Estimates from a network trained on simulations for real and hypothetical materials (not simulated directly)

ML-r2SCAN+rVV10 with HSE06 band edges predicts that Mg vacancy in MgHgCo2Se4 in I-42m (remark: further charges may be stable) has a transition level above valence band (0/-1) of 0.63 eV.